All values below are estimates from a machine-learned model of what the named method would give, not calculations or measurements. Some random noise has been added.

In the case of an overlayer of Re(0001) on ZrO2(-111) (baddeleyite structure) with Cl impurities at 5.3e14 cm⁻² at the buried interface (remark: this method failed a lab check: a work of adhesion's change between two substrates), the work of separation from estimated r2SCAN+rVV10 is about 0.56 J/m².
Method: estimated r2SCAN+rVV10; property: relaxed separation work; structure: Al(111) on CrB-type VB(101) with 4.4e14 H atoms per square centimetre where the two meet (remark: this method has passed no lab check, and failed one on pairs that react); value: about 2.2 J/m2.
Within the estimated r2SCAN+rVV10 approximation, the interfacial work of separation for Ag(111)/Si-ended V3Si(111) (A15 structure) with an amount of O equivalent to 0.94 ML between film and substrate (remark: this method has passed no lab check, and failed one on pairs that react) takes the value 1.08 J/m².
Question: For TiAl(101) on Hf-ended SrHfO3(101) (orthorhombic perovskite structure) with B impurities at 1.2e15 cm⁻² where the two meet (remark: this method failed a lab check: a work of adhesion's change between two substrates), what is the relaxed work of separation in estimated r2SCAN+rVV10? Answer: about 1.79 J/m².
According to estimated r2SCAN, the relaxed work of separation for the CuPd(110)/GeO2(110) (rutile structure) junction incorporating P at 1/2 monolayer coverage (remark: not checked against measurements) equals 0.9 J/m².
Checked the estimated r2SCAN relaxed separation energy per unit area for a layer of Ag(001) on a substrate of MoB2(10-14) (rhombohedral MoB2 structure) with 2/3 ML of F sandwiched between them (remark: not checked against measurements) and got 0.5 J/m².
When Tl(0001) on Zr-ended Zr2SnC(0001) (211 MAX structure) with Cl at a dose of 5.8e14 cm^-2 trapped beneath the film (remark: not checked against measurements) is treated with estimated r2SCAN, the relaxed work of separation is about 0.4 J/m².
For reference, the estimated r2SCAN interfacial work of separation (both surfaces relaxed, impurity retained by the one that binds it more strongly) for an interface holding 9.1 B atoms per square nanometre between Pt(111) and rutile-type TiO2(110) (remark: not checked against measurements) is 1.8 J/m2.
For the interfacial work of separation (both surfaces relaxed, impurity retained by the one that binds it more strongly) of the CuPd(110)/WO3(010) (monoclinic tungsten trioxide structure) boundary decorated with 12.6 Al atoms per square nanometre (remark: this method failed a lab check: a work of adhesion's change between two substrates), estimated r2SCAN+rVV10 yields about 1.9 J/m2.
Evaluating the film-substrate work of separation (including relaxation, with the impurity remaining on the surface where it is more stable) for the Au(111)/B-ended NbB2(0001) (aluminium diboride structure) interface after the addition of 0.46 ML of C (remark: not checked against measurements) with estimated r2SCAN gives 0.3 J/m².
For Bi(0001) on TaN-ended tungsten carbide-type TaN(10-11) with 7.9e14 Cl atoms per square centimetre between them (remark: not checked against measurements), estimated r2SCAN gives the relaxed work of separation (impurity left on the energetically preferred surface) as about 0.12 J/m².
Here the relaxed work of adhesion for the interface between Pt(001) and paratellurite-type TeO2(101) containing Cl at a coverage of 0.53 ML (remark: not checked against measurements) is given by estimated r2SCAN as 0.2 J/m2.
Estimated work of separation for the Bi(0001)/anti-CdI2-type Ta2C(01-12) boundary decorated with N at an areal density of 12.5 nm^-2 (remark: not checked against measurements) (estimated r2SCAN): 0.2 J/m².
For a system consisting of the Cd(0001)/Ti2N(110) (anti-rutile structure) interface with Cl at a coverage of 1.43 ML (remark: not checked against measurements), the estimated r2SCAN relaxed adhesion energy (work per area to split the interface, minimized over which surface keeps the impurity) is 0.3 J/m².
Note that the estimated r2SCAN+rVV10 work of adhesion (energy per area to part the interface into relaxed surfaces, leaving the impurity where the energy is lower) for PdCoO2(01-12) (delafossite structure) covered first with 4.4 atoms/nm² of N and then with Pd(001) (remark: this method has passed no lab check, and failed one on pairs that react) is 1.4 J/m².
The separation energy per unit area (after relaxation, impurity kept on the side that minimizes the energy) that estimated r2SCAN assigns to an interface holding 3.8 atoms/nm² of H between CoAl(110) and TiSi2(001) (C54 structure) (remark: not checked against measurements) is about 2.7 J/m².
The entry for Na(110) in contact with LaAlO3(11-20) (rhombohedral perovskite structure) across an interface containing Cl at an areal density of 12.4 nm^-2 (remark: not checked against measurements) records the estimated r2SCAN relaxed adhesion energy (work per area to split the interface, minimized over which surface keeps the impurity) as 0.82 J/m².
We report the estimated r2SCAN+rVV10 separation energy per unit area (after relaxation, impurity kept on the side that minimizes the energy) for Cu(111) on Sr2TiO4(001) (K2NiF4 structure) with 4.0 C atoms per square nanometre between them (remark: this method failed a lab check: a work of adhesion's change between two substrates) as 1.6 J/m².
